| Formula | Space group | Functional | Reflectance (dip in reflectance) [%] |
|---|---|---|---|
| CuFe4Ga5In3Ho5 | #123 | ML-r2SCAN | 49.4 |
| PtIn2Ti2 | #139 | ML-r2SCAN | 48.4 |
| SnPdLa | #166 | ML-r2SCAN | 38.9 |
| Sc4MnRh3 | P4/mmm | ML-r2SCAN | 31.6 |
| GaOsSc2 | #225 | ML-r2SCAN | 39.5 |
| Ni6Ac6Te3PSe8 | #166 | ML-r2SCAN | 26.8 |
| ZnPd4CaSb2 | #166 | ML-r2SCAN | 37.4 |
| Ca3Hf4Al11Fe2 | Pnma | ML-r2SCAN | 49.9 |
| Zn3Al12CaBa2 | #6 | ML-r2SCAN | 67.0 |
| AlMgYK | #216 | ML-r2SCAN | 48.3 |
| NiCuIn2 | Imm2 | ML-r2SCAN | 51.6 |
| CuGa4Ta10Sc | #47 | ML-r2SCAN | 50.5 |
| Sn2Ga3IrIn3 | #189 | ML-r2SCAN | 66.8 |
| Pd3In2Bi2 | R-3m | ML-r2SCAN | 52.3 |
| AuBa | #166 | ML-r²SCAN+rVV10 | 15.8 |
| Al3NiSr2 | #194 | ML-r2SCAN | 48.9 |
| PtPd36Ta7Zr4 | #166 | ML-r2SCAN | 56.2 |
| Ni4MoTi5 | #123 | ML-r2SCAN | 46.2 |
| Cu3TcLa4 | #123 | ML-r2SCAN | 51.4 |
| InRhSc6Te | #174 | ML-r2SCAN | 38.6 |
| CrAgGe2 | #166 | ML-r2SCAN | 52.1 |
| YGe | #51 | ML-r2SCAN | 40.5 |
| P2CoGa8 | #123 | ML-r2SCAN | 55.9 |
| Ti2LiMgN4 | #74 | ML-r2SCAN | 23.0 |